Surrogate-model predictions for materials that may not exist.

Calculations on I4/mmm Sr4As2O(001) on P63mc GaN(11-20) with ML-r²SCAN+rVV10 with HSE06 band edges yield a VBO (film relative to the substrate) of 1.49 eV.
Calculations on F-43m InP(110) on P-4m2 AlInAs2(100) [zincblende (110)] with ML-r²SCAN+rVV10 with HSE06 band edges yield a VBO (film relative to the substrate) of -0.31 eV.